Surrogate-model predictions

Compound; Method; Remark; Work of separation W_sep [J/m2]
film of tetragonal CoPt(001) on cubic ZrIr3(111); ML-estimated r2SCAN+rVV10; -; 4.67
film of cubic Mo(100) on tetragonal Zr2Si(001); ML-estimated r2SCAN+rVV10; -; 4.51
film of hexagonal NiSb(0001) on cubic Mo3Si(100); ML-estimated r2SCAN+rVV10; -; 4.38
film of cubic Fe3Al(100) on cubic UO3(100); ML-estimated r2SCAN+rVV10; this method failed a lab check: work of separation; 2.77
interface between Ce(001) and TaN-terminated Ta2N(10−11) (ε-Fe2N type); ML-estimated r2SCAN+rVV10; this method has passed no lab check, and failed one on pairs that react; 3.08
P63/mmc Ru(10-10) on F-43m ZnS(100); ML-estimated r2SCAN+rVV10; this method failed a lab check: work of separation; 2.46
Fm-3m LuS(100) on I4/mmm In(001); ML-estimated r2SCAN+rVV10; -; 1.08
film of tetragonal Ta3B2(111) on cubic LaH2(111); ML-estimated r2SCAN+rVV10; -; 2.37